# Estimates from a network trained on simulations for real and hypothetical materials (not simulated directly)

Calculations on BaBeTl4Ag2GeSe11 (P21/m) with ML-r2SCAN (remark: without LO-TO splitting) yield a highest-frequency Γ mode without LO–TO splitting of 471 1/cm.
With ML-r2SCAN, we obtain for K6La8H4O17 (P-1) (remark: without LO-TO splitting) a highest-frequency Γ mode without LO–TO splitting of 3204 1/cm.